1. rhombohedral CoHg2O2 [R-3m, rhombohedral]: ML-r²SCAN net magnetization 0.001 Bohr magnetons per atom
2. hexagonal Gd10In3Sb3 [P-62m, hexagonal]: ML-r2SCAN+rVV10 net magnetization 2.340 Bohr magnetons per atom
3. tetragonal Ge3Ir4MnSc2 [P-4m2, tetragonal]: ML-r²SCAN net magnetization 0.000 Bohr magnetons per atom
4. monoclinic ordered Hf0.75Ti0.25Cu2O3 [C2/m, monoclinic]: ML-r²SCAN net magnetization 0.000 Bohr magnetons per atom
5. tetragonal Rh12Si5 [I4/m, tetragonal]: ML-r²SCAN net magnetization 0.000 Bohr magnetons per atom
6. triclinic Br4C3Co3I2O3 [P-1, triclinic]: ML-r2SCAN+rVV10 net magnetization 0.000 Bohr magnetons per atom
7. triclinic Ag2MgS15Se [P1, triclinic]: ML-r2SCAN+D4 net magnetization 0.000 Bohr magnetons per atom
8. tetragonal Al2Cr2IrRhZr2 [P-4m2, tetragonal]: ML-r²SCAN net magnetization 0.434 Bohr magnetons per atom
9. orthorhombic CuSrZn [Pnma, orthorhombic]: ML-r²SCAN net magnetization 0.000 Bohr magnetons per atom
10. hexagonal La10Mn6RuSc4 [P-6m2, hexagonal]: ML-r²SCAN net magnetization 0.001 Bohr magnetons per atom
11. rhombohedral HgNi8O9 [R-3m, rhombohedral]: ML-r2SCAN+U net magnetization 0.001 Bohr magnetons per atom
12. rhombohedral CuS3Sb [R-3, rhombohedral]: ML-HSE06+D3 net magnetization 0.000 Bohr magnetons per atom